Calculated results with some random noise added

Q: What does approximate r²SCAN give for diffusion of interstitial Fe in monoclinic HfO2 [P21/c] (q = 0, unpaired electrons: 2)?
A: The 2D migration barrier in the (1 0 0) plane is 1.94 eV.